Estimates for ideal, clean interfaces

Sc-terminated aluminium diboride-structured ScB2(11−21) with a Pt3Sn(111) overlayer by ML-estimated r2SCAN+rVV10 (remark: this method has passed no lab check, and failed one on pairs that react) -> work of separation 3.42 J/m²
cubic LaCd(110) with a monoclinic TiO(20-1) overlayer by ML-estimated r2SCAN+rVV10 -> work of separation 1.75 J/m²
rhombohedral RbHoSe2(10-14) with a hexagonal TaB2(10-11) overlayer by ML-estimated r2SCAN+rVV10 (remark: this method failed a lab check: work of separation) -> work of separation 0.85 J/m²
antifluorite Li2O(111) with a cubic Si(111) overlayer by ML-estimated r2SCAN+rVV10 -> work of separation 1.14 J/m²
rhombohedral TlErS2(0001) with a monoclinic In6S7(101) overlayer by ML-estimated r2SCAN+rVV10 -> work of separation 0.3 J/m²
monoclinic Ta6S(001) with an orthorhombic HfSi(001) overlayer by ML-estimated r2SCAN+rVV10 -> work of separation 3.93 J/m²
antifluorite Rh2P(110) with a β-Mo2N(001) overlayer by ML-estimated r2SCAN+rVV10 -> work of separation 3.04 J/m²
wurtzite-structured BeO(10−10) with a Mo(110) overlayer by ML-estimated r2SCAN+rVV10 (remark: this method failed a lab check: a work of adhesion's change between two substrates) -> work of separation 1.14 J/m²
rhombohedral Bi2Te3(0001) with a hexagonal Ni3N(0001) overlayer by ML-estimated r2SCAN+rVV10 (remark: this method failed a lab check: work of separation) -> work of separation 1.69 J/m²
cubic TiW(100) [bcc (100)] with an α2-Ti3Al(10-10) overlayer by ML-estimated r2SCAN+rVV10 -> work of separation 3.96 J/m²
cubic CaSe(100) with a cubic RuAl(111) overlayer by ML-estimated r2SCAN+rVV10 (remark: this method failed a lab check: work of separation) -> work of separation 1.48 J/m²
tetragonal MnF2(100) with a β-PbF2(110) overlayer by ML-estimated r2SCAN+rVV10 -> work of separation 0.49 J/m²